# Approximate values from a learned model

crystal	space group	system	theory	remark	result
Li2MgBr4	#65	Sc replacing Mg (ScMg), at the allowed chemical potentials that minimize its formation energy	ML-r2SCAN with HSE06 band edges	further charges may be stable	formation energy with Fermi level in mid gap -0.64 eV
ML PdSe2/TaC(100) interface	-	-	ML-r2SCAN+rVV10 with HSE06 band edges	this method failed a lab check	electron barrier 0.77 eV
a-Ta54Zr27N19	-	-	ML-r2SCAN	a learned potential made the glass; the modulus is about 15% above a fully relaxed glass's	Young's modulus 151 GPa
Mg5Mn5O13	#83	-	ML-r2SCAN+U	without LO-TO splitting	highest zone-center phonon 676 cm-1